These calculated values have been blurred a little, so none is exact

Formula, Symmetry, System, Theory, Remark, Result
monoclinic ZrO2, -, nearest-neighbor La_Zr–Y_Zr pair, approximate HSE06, -, binding energy (positive if they attract) (La_Zr(0) + Y_Zr(0) → La_Zr–Y_Zr(0)) 0.93 eV
polar orthorhombic HfO2, Pca21, H_i defect, approximate HSE06, -, transition level below conduction band (+1/-1) 1.29 eV
zincblende InP, -, nearest-neighbor O_P–Se_P pair, approximate HSE06, the host may rearrange around O_P–Se_P(0), binding energy (positive if they attract) (O_P(0) + Se_P(+1) + e⁻ → O_P–Se_P(0)) 0.72 eV
InGaZnO4, P2/m, "Al on Ga's site next to interstitial H, an ordered alloy", approximate HSE06, -, binding energy (positive if they attract) (Fermi level at the conduction band's bottom) 0.17 eV
zincblende GaAs, F-43m, nearest-neighbor Ga_As–N_As pair, approximate HSE06, -, transition level above valence band (0/-1) 0.99 eV
wurtzite GaN, P63mc, nearest-neighbor As_N–Be_i pair, approximate HSE06, the host may rearrange around As_N–Be_i(0), binding energy (positive if they attract) (As_N(0) + Be_i(+2) + 2 e⁻ → As_N–Be_i(0)) 0.33 eV
wurtzite AlN, P63mc, nearest-neighbor Ga_Al–Li_Al pair, approximate HSE06, -, transition level above valence band (+1/0) 0.63 eV
beta-Ga2O3, C2/m, nearest-neighbor F_O–V_Ga pair, approximate HSE06, -, transition level below conduction band (+1/0) 2.84 eV
MgO, Fm-3m, nearest-neighbor B_Mg–F_O pair, approximate HSE06, B_Mg–F_O can rearrange into a lower defect, binding energy (positive if they attract) (B_Mg(+1) + F_O(+1) → B_Mg–F_O(+2)) 0.54 eV
2H-WSe2, -, nearest-neighbor Mo_W–V_W pair, approximate HSE06, -, transition level above valence band (-1/-2) 0.72 eV
2H-WS2, -, nearest-neighbor O_S–V_W pair, approximate HSE06, -, transition level above valence band (0/-1) 0.05 eV
rutile TiO2, -, nearest-neighbor Mg_Ti–Nb_Ti pair, approximate HSE06, sensitive to the host's soft mode; the host may rearrange around Mg_Ti–Nb_Ti(+1), binding energy (positive if they attract) (Fermi level at the host's own trapped hole's level) 0.38 eV
alpha-quartz SiO2, -, nearest-neighbor S_O–H_i pair, approximate HSE06, -, binding energy (positive if they attract) (S_O(0) + H_i(+1) → S_O–H_i(+1)) 0.48 eV
GaP, F-43m, "diffusion of interstitial Al, zinc-blende, 1+ charge state", approximate r2SCAN, -, migration barrier (in all three dimensions) 1.14 eV
hexagonal La2O3, P-3m1, nearest-neighbor Hf_La–N_O pair, approximate HSE06, a level of Hf_La–N_O(-1) may be missing; a level of Hf_La(0) may be missing, binding energy (positive if they attract) (Hf_La(0) + N_O(-1) → Hf_La–N_O(-1)) 0.25 eV
rutile GeO2, -, nearest-neighbor N_O–Si_Ge pair, approximate HSE06, -, binding energy (positive if they attract) (Fermi level at the conduction band's bottom) -0.1 eV